Surrogate-model predictions for real and hypothetical materials

Compound, Space group, Functional, Bulk modulus [GPa]
MnAs₂Rh₈, #12, ML-r²SCAN, 217